Output of a DFT surrogate (not simulated directly):

Crystal  Symmetry  Case  Theory  Remark  Result
KAs(001) on a LaScO3(100) substrate  -  -  ML-r²SCAN+rVV10  this method failed a lab check  work per unit area to separate the interface into two free surfaces 0.47 J/m2
glassy Mg0.49Al0.43Sc0.08O1.25  -  -  ML-DFT (r2SCAN)  a learned potential made the glass  estimated band gap E_g including band-tail states 3.75 eV
Fr6Cs3LaY2F18  Fm-3m  -  ML-r²SCAN+rVV10  -  effective mass (holes) 7.4 m₀
Rh2AlGe2 (10-10)  P-3m1  -  ML-RPBE  -  RPBE ΔE_ads(*C) 3.54 eV
K3LiPu2O6  C2/m  -  ML-DFT (r2SCAN)  -  rigidity modulus 36.5 GPa
AgSc4AlS8  P-42m  at 300 K  ML-r²SCAN+rVV10  -  k_L (no isotope scattering) 2.57 W/m-K
NaNi4As12  Im-3  -  ML-DFT (PBEsol)  -  bulk modulus B_0 107 GPa
Zn(0001) on Y2O3(110) (bixbyite structure)  -  -  ML-r²SCAN+rVV10 with HSE06 band edges  -  barrier height Φ_Bn 2.13 eV
Ba4Si2O7F2  P2_1/c  F interstitial  ML-r²SCAN with HSE06 band edges  further charges may be stable  (-/0) level relative to the valence band maximum 1.41 eV
LiTaSiO5  Cc  temperature: 300  ML-DFT (r2SCAN)  -  lattice contribution to the thermal conductivity at 300 K (directional average, single isotope per element, r2SCAN + BTE) 4.3 W/m-K
Rb3BiO3  P2_13  -  ML-DFT (r2SCAN)  -  bulk modulus B_0 21.5 GPa
CaBi2SiO6  P-1  Bi vacancy  ML-r²SCAN with HSE06 band edges  further charges may be stable  (-/0) level relative to the valence band maximum 1.25 eV